Estimated by a model fitted to DFT

* SrZrN<sub>2</sub> (10-14) with a NbAs (001) overlayer: surrogate r2SCAN+rVV10 (remark: this method failed a lab check: work of separation) work of separation 3.63 J m⁻²
* BaMgF<sub>4</sub> (010) with a LaRhO<sub>3</sub> (001) overlayer: surrogate r2SCAN+rVV10 work of separation 1 J m⁻²